Estimates for ideal, clean interfaces

Formula, Theory, Ideal work of separation [J/m2]
face-centered cubic Ag (100)/monoclinic CoGe (001) junction, ML-predicted r2SCAN+rVV10, 2.31